Machine-learning estimates, not calculations

ML-DFT-HSE06 predicts that Ga on O's site next to interstitial Cr in α-Al2O3 [R-3c] (remark: shallow levels aren't counted) has a transition level above valence band (+3/+2) of 2.57 eV.